Estimates for ideal, clean interfaces

Q: What does surrogate r²SCAN+rVV10 give for a Fm-3m Pt(110)/P3$_1$21 AlAsO$_4$(10-12) junction (remark: this method failed a lab check: work of separation)?
A: The work of separation is 2 J/m².

Task: estimate the surrogate r²SCAN+rVV10 result for a P6$_3$/mcm Hf$_5$Ge$_3$(0001)/Fm-3m Rh(111) junction.
Answer: work of separation 4.5 J/m²

Task: estimate the surrogate r²SCAN+rVV10 result for a Fm-3m Au(111)/Pm-3m Ti$_3$InN(100) junction.
Answer: work of separation 2.9 J/m²

Task: estimate the surrogate r²SCAN+rVV10 result for a P-3m1 La$_2$O$_3$(0001)/R-3m KErTe$_2$(10-11) junction.
Answer: work of separation 0.5 J/m²

Q: What does surrogate r²SCAN+rVV10 give for I4/m Zr5Te4(110) on C2/c LaNbO4(010) (remark: this method failed a lab check: work of separation)?
A: The work of separation is 0.9 J/m².

Task: estimate the surrogate r²SCAN+rVV10 result for the Sr-terminated SrMoO$_3$(001)/Ru(0001) interface (remark: this method has passed no lab check, and failed one on pairs that react).
Answer: work of separation 1.4 J/m²

Task: estimate the surrogate r²SCAN+rVV10 result for the NiGe(111)/Pd(001) interface (remark: this method has passed no lab check, and failed one on pairs that react).
Answer: work of separation 3.8 J/m²

Task: estimate the surrogate r²SCAN+rVV10 result for the SrMoO$_4$(001)/Pt(001) interface (remark: this method failed a lab check: a work of adhesion's change between two substrates).
Answer: work of separation 0.8 J/m²